Surrogate-model predictions for materials that may not exist (not calculations).

We ran ML-r2SCAN with HSE06 band edges on C on P's site in RhP2 (P21/c) (remark: further charges may be stable) and found that its (0/+) CTL above the VBM is 0.18 eV. When the Ni_Cu defect in enargite-type copper selenophosphate is calculated with ML-DD-RSH-CAM (remark: further charges may be stable), the (0/+) CTL above the VBM is 1.00 eV. We ran ML-HSE06 on W on Nb's site in Ca2LaNbO6 (Pc) (remark: further charges may be stable) and found that its (0/+) CTL above the VBM is 3.91 eV. When the S_F defect in Ba2Y(CO3)2F3 (Pbcn, no. 60) is calculated with ML-r2SCAN with HSE06 band edges (remark: further charges may be stable), the (0/+) CTL above the VBM is 2.43 eV.